Machine-learning estimates, not calculations

Crystal; Theory; Remark; Result
Pt (111) bonded to Zr-terminated ZrB2 (0001) (aluminium diboride type); estimated r2SCAN+rVV10; this method has passed no lab check, and failed one on pairs that react; interface separation energy 6.05 J m⁻²
VTc (100) [Pm-3m]/RbSmO2 (10-14) [R-3m] interface; estimated r2SCAN+rVV10; this method failed a lab check: work of separation; work of separation per unit area 1.48 J m⁻²